Machine-learning estimates, not calculations

ML-estimated r2SCAN+rVV10 gives hcp Os(10-11) on cubic HoTl(100) a work of separation of 4.22 J/m².

ML-estimated r2SCAN+rVV10 predicts that rhombohedral Ba2BiSbO6(10-14) on perovskite LaLuO3(001) has a work of separation of 2.41 J/m².